All values below are estimates from a machine-learned model of what the named method would give, not calculations or measurements. Some random noise has been added.

ML-predicted HSE06 binding energy (cost of moving the two defects far apart, all species neutral) for the nearest-neighbour configuration of H occupying one O site and interstitial Cr in TiO2 (I41/amd): 1.4 eV.
If you need the interfacial work of separation for N-ended tungsten carbide-type TaN(0001) covered first with 1.2e15 atoms/cm² of N and then with Cu(111) (remark: this method has passed no lab check, and failed one on pairs that react), ML-predicted r2SCAN+rVV10 gives 0.5 J/m2.
The entry for an interstitial Li atom and substitutional La in adjacent positions in the germanium lattice records the ML-predicted HSE06 association energy (energy released on pairing, with all species neutral) as 1.5 eV.
As for the Au interstitial paired with B on the Si sublattice at nearest-neighbour distance in SiGe, the neutral complex binding energy with ML-predicted HSE06 comes out at 0.50 eV.
Our ML-predicted r2SCAN estimate of the segregation energy per dopant atom for the O interstitial located at the Ge(001)/amorphous SiO2 boundary (remark: an idealized interface; a learned potential made the glass) is -0.5 eV.
In this work, the work of separation for the CoAl(110)-on-C54-type TiSi2(001) interface carrying 1/3 ML of F (remark: this method has passed no lab check, and failed one on pairs that react) at the ML-predicted r2SCAN+rVV10 level is 1.28 J/m2.
This section concerns the Pt(001)/zircon-type HfSiO4(100) junction incorporating O impurities at 2.6e14 cm⁻² (remark: this method failed a lab check: a work of adhesion's change between two substrates), whose work of separation (relaxed, with the impurity staying on whichever surface gives the lower energy) in ML-predicted r2SCAN+rVV10 is 1.40 J/m2.
